# Properties predicted by machine learning for possibly hypothetical materials (not simulated directly)

We ran ML-r²SCAN+rVV10 on I-4 BAsO4(100) on a P4/mmm TaRu(101) substrate and found that its shortest interfacial contact distance is 1.9 Å.
We ran ML-r²SCAN+rVV10 on Fr2RbEuCl6 in Fm-3m, No. 225 and found that its electron density-of-states effective mass is 5 mₑ.
We ran ML-r²SCAN on LiHfNiGa in F-43m, No. 216 and found that its average phonon frequency ⟨ω⟩ is 225 1/cm.
We ran ML-r²SCAN on Ni7PdGe8 in P-1, No. 2 and found that its width of the hyperbolic frequency range is 0.00 eV.